Estimates for ideal, clean interfaces

## P63/mmc TaS2(0001) on Pm-3m NbIr3(111)
ML-r2SCAN+rVV10 results
separation work: 2.45 J/m2

## P4/nmm TaMoN(001) on I4/mcm Zr2Si(001)
ML-r2SCAN+rVV10 results
separation work: 3.08 J/m2

## cubic PrMg₂ (111)/hexagonal Ti (0001) junction
ML-r2SCAN+rVV10 results
separation work: 2.61 J/m2

## cubic V (110)/cubic YSb (100) junction
ML-r2SCAN+rVV10 results
separation work: 2.53 J/m2

## hexagonal PtSb (10-11)/tetragonal AgLaOS (001) junction
ML-r2SCAN+rVV10 results
remark: this method failed a lab check: work of separation
separation work: 1.58 J/m2

## Fd-3m SrPd2(100) on Fd-3m LaRu2(110)
ML-r2SCAN+rVV10 results
separation work: 2.69 J/m2

## tetragonal Sn (101)/trigonal Ta₂C (01-11) junction
ML-r2SCAN+rVV10 results
separation work: 2.36 J/m2

## cubic LaRh₂ (100)/tetragonal ZnGa₂S₄ (100) junction
ML-r2SCAN+rVV10 results
remark: this method failed a lab check: work of separation
separation work: 1.96 J/m2